| Formula | Space group | Case | Method | Remark | Result |
|---|---|---|---|---|---|
| Ba3O2Cl | P-3m1 | - | ML-DFT-r2SCAN | - | formation energy -2.59 eV per atom |
| MnGaSbO5 | C2/c | - | ML-DFT-r2SCAN | without LO-TO splitting | highest zone-center phonon 790 cm⁻¹ |
| Sc5TiP6 | C2/m | neutral Sc vacancy, Sc-rich | ML-DFT-r2SCAN | - | formation energy 5.51 eV |
| MgBeSn<sub>2</sub>P<sub>4</sub> | I-4, #82 | Li incorporated on the Mg sublattice, at the defect's most favorable μ limit | ML-r²SCAN with HSE06 band edges | further charges may be stable | formation energy with Fermi level in mid gap 0.60 eV |
| Fm-3m PbS(100) on I-42d CuInS2(101) | - | - | ML-r²SCAN+rVV10 with HSE06 band edges | - | valence offset (film less substrate) 0.48 eV |
| Mg<sub>2</sub>Ir<sub>3</sub>PtSi<sub>4</sub> | P-4m2, #115 | - | ML-DFT-r2SCAN | - | plasma frequency 4.08 eV |
| FrCu<sub>3</sub>S<sub>2</sub> | P-3m1, #164 | - | ML-r²SCAN+rVV10 | - | electron effective mass 0.46 electron masses |
| amorphous silicon-antimony-selenium (6 at.% Si, 11 at.% Sb and 83 at.% Se) | - | - | an ML model of a learned potential | - | density 4.27 g/cm³ |